ML estimates.

ML-r2SCAN meta-GGA run on Ta2MnFe3 (P63/mmc), neutral manganese-site vacancy, Mn-rich finished: energy of formation = 2.58 eV
ML-GGA-PBEsol run on LaY2Be6Pd3 (P2/c), neutral palladium-site vacancy, Pd-rich finished: energy of formation = 2.75 eV
ML-r2SCAN meta-GGA run on Mg3AlB6O (R3m), neutral magnesium-site vacancy, Mg-rich finished: energy of formation = 1.89 eV
ML-r2SCAN+U run on Sr2SiS4 (Pnma), neutral silicon-site vacancy, Si-rich finished: energy of formation = 5.33 eV
ML-r2SCAN+U run on LiNi3AlO5 (Cm), neutral oxygen-site vacancy, O-rich finished: energy of formation = 5.04 eV
ML-HSE06+D3 run on BiSbS3 (Pnma), neutral sulfur-site vacancy, S-rich finished: energy of formation = 1.76 eV
ML-r2SCAN meta-GGA run on Nb2GaPb (P63/mmc), neutral niobium-site vacancy, Nb-rich finished: energy of formation = 1.26 eV
ML-r2SCAN meta-GGA run on Ba12Sr4Nb3P4O12 (P21/c), neutral barium-site vacancy, Ba-rich finished: energy of formation = 1.02 eV
ML-r2SCAN meta-GGA run on PtC2 (I4/mmm), neutral carbon-site vacancy, C-rich finished: energy of formation = 0.48 eV
ML-r2SCAN+rVV10 run on In2S3 (Pc), neutral sulfur-site vacancy, S-rich finished: energy of formation = 1.44 eV
ML-r2SCAN meta-GGA run on MgMn5Nb5B5 (I4/mcm), neutral Mn vacancy, Mn-rich finished: energy of formation = 1.89 eV
ML-r2SCAN meta-GGA run on Mn5Cd2Si (I4/mmm), neutral silicon-site vacancy, Si-rich finished: energy of formation = 2.43 eV
ML-r2SCAN+rVV10 run on Ba3Sr3Al4Sb8 (Amm2), neutral antimony-site vacancy, Sb-rich finished: energy of formation = 2.04 eV
ML-r2SCAN meta-GGA run on CaZn7O8 (Pmn21), neutral Ca vacancy, Ca-rich finished: energy of formation = 8.82 eV
ML-r2SCAN meta-GGA run on Y8RuPd2 (Fmm2), neutral Ru vacancy, Ru-rich finished: energy of formation = 2.07 eV
ML-r2SCAN meta-GGA run on Pb2(PO4)I (P21/c), neutral oxygen-site vacancy, O-rich finished: energy of formation = 4.28 eV
ML-r2SCAN meta-GGA run on Fe3CdC (Pm-3m), neutral carbon-site vacancy, C-rich finished: energy of formation = 0.50 eV
ML-r2SCAN meta-GGA run on SrPt2CdAl (I-4m2), neutral Sr vacancy, Sr-rich finished: energy of formation = 3.59 eV
ML-r2SCAN meta-GGA run on Ca3Pr2O6 (I4/mmm), neutral calcium-site vacancy, Ca-rich finished: energy of formation = 7.24 eV
ML-r2SCAN+rVV10 run on Ca2LiH4 (P-6m2), neutral Ca vacancy, Ca-rich finished: energy of formation = 2.02 eV
ML-r2SCAN meta-GGA run on YbIrIn (Pmmm), neutral indium-site vacancy, In-rich finished: energy of formation = 2.28 eV
ML-r2SCAN+rVV10 run on NpI2Br2 (P2/m), neutral bromine-site vacancy, Br-rich finished: energy of formation = 2.44 eV
ML-r2SCAN meta-GGA run on Cu2Sc2O5 (R3m), neutral scandium-site vacancy, Sc-rich finished: energy of formation = 10.92 eV
ML-r2SCAN meta-GGA run on YHf2Sc2GeN3 (P1), neutral yttrium-site vacancy, Y-rich finished: energy of formation = 2.62 eV